ML-r²SCAN predicts that crystalline Al3Si on amorphous ZrO2 (remark: a learned potential made the glass) has an unrelaxed W_ad of 2.4 J m-2.
ML-r²SCAN predicts that ZrO2 with a crystalline ZrAlN2 overlayer, with 4.5 interfacial O atoms per nm² (remark: a learned potential made the glass) has an unrelaxed W_ad of 5.4 J m-2.
ML-r²SCAN predicts that ZrO2 with a Ti3Co overlayer (remark: a learned potential made the glass) has an unrelaxed W_ad of 4.2 J m-2.
ML-r²SCAN gives Al2O3 with an Os3Cu overlayer (remark: a learned potential made the glass) an unrelaxed W_ad of 1.6 J m-2.
ML-r²SCAN predicts that largely disordered Pb3Ir on amorphous Al2O3 (remark: a learned potential made the glass) has an unrelaxed W_ad of 0.3 J m-2.
ML-r²SCAN predicts that ZrO2 with a ReSi overlayer, with 2 interfacial O atoms per nm² (remark: a learned potential made the glass) has an unrelaxed W_ad of 2.7 J m-2.
ML-r²SCAN gives crystalline Cr3Nb on amorphous Al2O3 with 4.5 O/nm² between them (remark: a learned potential made the glass) an unrelaxed W_ad of 2.2 J m-2.
ML-r²SCAN predicts that BaZr on amorphous HfSiO4 (remark: a learned potential made the glass) has an unrelaxed W_ad of 2.4 J m-2.
ML-r²SCAN predicts that Al2O3 with a Mo3Os overlayer (remark: a learned potential made the glass) has an unrelaxed W_ad of 2.4 J m-2.
ML-r²SCAN gives SiO2 with a crystalline ReTa overlayer (remark: a learned potential made the glass) an unrelaxed W_ad of 2.4 J m-2.
ML-r²SCAN gives BaHf on amorphous HfSiO4 with 2 O/nm² between them (remark: a learned potential made the glass) an unrelaxed W_ad of 2.4 J m-2.
ML-r²SCAN gives ZrO2 with a CaCo overlayer (remark: a learned potential made the glass) an unrelaxed W_ad of 2.8 J m-2.
ML-r²SCAN predicts that Al2O3 with a SbW overlayer (remark: a learned potential made the glass) has an unrelaxed W_ad of 0.2 J m-2.
ML-r²SCAN gives Al2O3 with a crystalline MoTi overlayer, with 7 interfacial O atoms per nm² (remark: a learned potential made the glass) an unrelaxed W_ad of 2.4 J m-2.
ML-r²SCAN gives largely disordered IrSc on amorphous ZrO2 with 4.5 O/nm² between them (remark: a learned potential made the glass) an unrelaxed W_ad of 4.7 J m-2.
ML-r²SCAN gives HfO2 with a largely disordered Au3Cu overlayer, with 2 interfacial O atoms per nm² (remark: a learned potential made the glass) an unrelaxed W_ad of 1.9 J m-2.
ML-r²SCAN gives ZrO2 with a Rh overlayer (remark: a learned potential made the glass) an unrelaxed W_ad of 1.8 J m-2.
ML-r²SCAN gives HfSiO4 with an AgV overlayer, with 7 interfacial O atoms per nm² (remark: a learned potential made the glass) an unrelaxed W_ad of 1.6 J m-2.
ML-r²SCAN predicts that Al2O3 with a largely disordered ReTl overlayer (remark: a learned potential made the glass) has an unrelaxed W_ad of 0.5 J m-2.
ML-r²SCAN gives Al2O3 with a crystalline CdW overlayer (remark: a learned potential made the glass) an unrelaxed W_ad of 1.6 J m-2.
ML-r²SCAN predicts that Ga3Ta on amorphous HfO2 (remark: a learned potential made the glass) has an unrelaxed W_ad of 0.9 J m-2.
ML-r²SCAN predicts that Al2O3 with a WY overlayer (remark: a learned potential made the glass) has an unrelaxed W_ad of 3.3 J m-2.
ML-r²SCAN predicts that HfO2 with a crystalline Ni3MoC4 overlayer, with 2 interfacial O atoms per nm² (remark: a learned potential made the glass) has an unrelaxed W_ad of 2.7 J m-2.
ML-r²SCAN predicts that ZrO2 with a crystalline PtRu overlayer (remark: a learned potential made the glass) has an unrelaxed W_ad of 1.6 J m-2.
ML-r²SCAN gives Al2O3 with a HfRe overlayer (remark: a learned potential made the glass) an unrelaxed W_ad of 3.6 J m-2.
ML-r²SCAN predicts that ZrO2 with a HfTi overlayer (remark: a learned potential made the glass) has an unrelaxed W_ad of 4.7 J m-2.
ML-r²SCAN gives ZrO2 with a Be3Ta overlayer (remark: a learned potential made the glass) an unrelaxed W_ad of 3.5 J m-2.
ML-r²SCAN predicts that HfO2 with a CoAg overlayer (remark: a learned potential made the glass) has an unrelaxed W_ad of 0.6 J m-2.
ML-r²SCAN gives ZrO2 with a NiPb overlayer (remark: a learned potential made the glass) an unrelaxed W_ad of 0.2 J m-2.
ML-r²SCAN gives ZrO2 with a Re3Os overlayer (remark: a learned potential made the glass) an unrelaxed W_ad of 2.7 J m-2.
ML-r²SCAN gives HfO2 with a crystalline PtTiC2 overlayer (remark: a learned potential made the glass) an unrelaxed W_ad of 1.8 J m-2.
ML-r²SCAN gives Al2O3 with a Nb3Cr overlayer (remark: a learned potential made the glass) an unrelaxed W_ad of 2.8 J m-2.